Estimates from a network trained on simulations for known or invented materials

an ML model of a dielectric-dependent hybrid+SOC predicts that the β-Al0.75In0.5Ga0.75O3/β-AlIn0.25Ga0.75O3 heterojunction on a (010) β-Al0.75Ga1.25O3 substrate (remark: this method failed a lab check) has an electron barrier from the first layer into the second of 0.7 eV.

ML-r2SCAN gives Mg7ZrSc6In6 in Cm a predicted band gap of 0.0 eV.

ML-r²SCAN+rVV10 with HSE06 band edges gives the rhombohedral LaCuO2(11-20)/trigonal CaMg2Sb2(0001) interface a valence offset (film less substrate) of -2.6 eV.

ML-r²SCAN+rVV10 gives C11H15BO3 in P-1 an energy of formation of -0.3 eV/atom.